Estimates for ideal, clean interfaces

{"compound": "P63/mmc Mg(10-11) on Fm-3m NdTe(100)", "method": "estimated r2SCAN+rVV10", "work of separation [J/m²]": 0.9}
{"compound": "t-HfO2(100) grown on rhombohedral RbSmO2(10-14)", "method": "estimated r2SCAN+rVV10", "work of separation [J/m²]": 1.7}
{"compound": "hexagonal Ta2AlC(0001) grown on wurtzite CuI(10-10)", "method": "estimated r2SCAN+rVV10", "remark": "this method failed a lab check: work of separation", "work of separation [J/m²]": 1.7}
{"compound": "Fm-3m Ag(110) on Pnma HfSi(210)", "method": "estimated r2SCAN+rVV10", "work of separation [J/m²]": 2}
{"compound": "tetragonal MnIr(110) grown on cubic BaZrO3(100)", "method": "estimated r2SCAN+rVV10", "remark": "this method failed a lab check: work of separation", "work of separation [J/m²]": 1.6}
{"compound": "P63/mmc Zr(10-11) on Pm-3m CsCl(110)", "method": "estimated r2SCAN+rVV10", "remark": "this method failed a lab check: work of separation", "work of separation [J/m²]": 0.8}
{"compound": "F-43m LiZnN(100) on P4/nmm LiOH(001)", "method": "estimated r2SCAN+rVV10", "work of separation [J/m²]": 0.6}
{"compound": "C2/m Al2O3(100) on Fd-3m CoAl2O4(100)", "method": "estimated r2SCAN+rVV10", "work of separation [J/m²]": 1.3}
{"compound": "PbFCl-type LaSF(001) grown on TiO2(100) [P42/mnm]", "method": "estimated r2SCAN+rVV10", "work of separation [J/m²]": 0.4}
{"compound": "P63/mmc Ti2AlC(0001) on Pm-3m ZrRh3(100)", "method": "estimated r2SCAN+rVV10", "work of separation [J/m²]": 5.7}
{"compound": "hexagonal WSe2(0001) grown on trigonal Pd3P2S8(0001)", "method": "estimated r2SCAN+rVV10", "work of separation [J/m²]": 0.2}
{"compound": "CuAu-I-type MnPt(101) grown on hexagonal ZnO(10-10)", "method": "estimated r2SCAN+rVV10", "remark": "this method failed a lab check: work of separation", "work of separation [J/m²]": 1.7}
{"compound": "Pd(001) on N-ended Ti3AlN(111) (antiperovskite structure)", "method": "estimated r2SCAN+rVV10", "remark": "this method has passed no lab check, and failed one on pairs that react", "work of separation [J/m²]": 4}
{"compound": "B3 BeTe(100) grown on tetragonal BaWO4(001)", "method": "estimated r2SCAN+rVV10", "work of separation [J/m²]": 1.2}
{"compound": "cubic SrHg(110) grown on orthorhombic SrSnO3(010)", "method": "estimated r2SCAN+rVV10", "remark": "this method failed a lab check: work of separation", "work of separation [J/m²]": 2.2}
{"compound": "cubic YP(100) grown on orthorhombic LiC(101)", "method": "estimated r2SCAN+rVV10", "remark": "this method failed a lab check: work of separation", "work of separation [J/m²]": 0.7}